Q: What does ML-HSE give for Mg3MoO6 [P21/c]?
A: The estimated band gap is 3.6 eV.

Task: estimate the ML-HSE result for Mg5B10Sb3As2F55 [P2/c].
Answer: estimated band gap 5.2 eV

Task: estimate the ML-HSE result for K3NaSc2V2C2O14 [P21/c].
Answer: estimated band gap 4.8 eV

Task: estimate the ML-HSE result for Cu2IrO4 [P4122].
Answer: estimated band gap 1.0 eV

Task: estimate the ML-HSE result for Th3SnP3 [C2/m].
Answer: estimated band gap 0.0 eV

Task: estimate the ML-HSE result for BaZn15S16 [P63mc].
Answer: estimated band gap 3.2 eV

Q: What does ML-DD-r2SCANH with spin-orbit coupling give for Tl12Ti5O16 [Cmcm]?
A: The estimated band gap is 2.8 eV.

Q: What does ML-G0W0 with spin-orbit coupling give for Ga3NSe3 [R3m]?
A: The estimated band gap is 1.5 eV.

Task: estimate the ML-HSE06+D3 result for MgOsSe4 [Pna21].
Answer: estimated band gap 1.0 eV

Task: estimate the ML-HSE06+D3 result for SnPSe [Pbca].
Answer: estimated band gap 1.4 eV

Q: What does ML-HSE give for SrHfGeO5 [C2/c]?
A: The estimated band gap is 5.5 eV.

Task: estimate the ML-HSE result for Ga12O17 [P63/mmc].
Answer: estimated band gap 3.6 eV

Task: estimate the ML-HSE result for Mg4CdBeSbAs3 [P3m1].
Answer: estimated band gap 0.6 eV

Q: What does ML-HSE give for KRbSn2Br6 [P21/c]?
A: The estimated band gap is 3.1 eV.

Task: estimate the ML-HSE result for rubidium hexachloroplumbate (Rb2PbCl6) [Fm-3m].
Answer: estimated band gap 2.3 eV

Task: estimate the ML-G0W0 with spin-orbit coupling result for Mg2Ge2AsP3 [C2].
Answer: estimated band gap 2.2 eV

Task: estimate the ML-HSE result for FrCoAmS3 [Cmcm].
Answer: estimated band gap 0.7 eV

Task: estimate the ML-HSE result for Be2Cd2Te3Se [Cm].
Answer: estimated band gap 2.4 eV

Task: estimate the ML-HSE result for Sr3CuPtO6 [Cm].
Answer: estimated band gap 3.2 eV

Q: What does ML-HSE give for SrHg2S3 [P-3m1]?
A: The estimated band gap is 1.7 eV.

Q: What does ML-HSE give for VRh2Ir [P4/mmm]?
A: The estimated band gap is 0.0 eV.

Task: estimate the ML-HSE result for Ba3W2O7 [Fmmm].
Answer: estimated band gap 0.4 eV

Q: What does ML-HSE give for K2Zn2W3O12 [P21/c]?
A: The estimated band gap is 5.4 eV.

Task: estimate the ML-DD-RSH-CAM with spin-orbit coupling result for LiZr2Ag3S6 [C2/m].
Answer: estimated band gap 2.1 eV

Task: estimate the ML-HSE result for KAlPdO4 [P2/m].
Answer: estimated band gap 3.2 eV

Q: What does ML-GW (G0W0 from r2SCAN) give for Be5(SH)2S3BrCl [Pmn21]?
A: The estimated band gap is 5.7 eV.

Task: estimate the ML-HSE result for Ba2P3C4N7O7 [P-1].
Answer: estimated band gap 6.0 eV

Task: estimate the ML-HSE result for C18H17AtO3 [P21].
Answer: estimated band gap 3.8 eV

Q: What does ML-HSE give for AtICl2 [R-3m]?
A: The estimated band gap is 2.1 eV.

Task: estimate the ML-HSE result for MgZn4InAlO8 [Pm].
Answer: estimated band gap 3.1 eV

Task: estimate the ML-HSE result for Li6Te3As4P2Se18 [P-1].
Answer: estimated band gap 1.8 eV

Task: estimate the ML-HSE result for Mn3O5 [P-1].
Answer: estimated band gap 1.7 eV